Machine-learning estimates, not calculations

Formula & Functional & Remark & Result \\
\hline
ErMg(110)/KLaO$_{2}$(10$\bar{1}$4) & ML-predicted r²SCAN+rVV10 & this method failed a lab check: work of separation & work of separation per unit area 0.93 J/m2 \\
Ba(110)/BaF$_{2}$(110) stack & ML-predicted r²SCAN+rVV10 & this method failed a lab check: a work of adhesion's change between two substrates & interface separation energy 0.52 J/m2 \\
InS(100)/BaCu$_{2}$O$_{2}$(001) & ML-predicted r²SCAN+rVV10 & - & work of separation per unit area 1.02 J/m2 \\
NaF(100)/BeSe(100) & ML-predicted r²SCAN+rVV10 & - & work of separation per unit area 0.7 J/m2 \\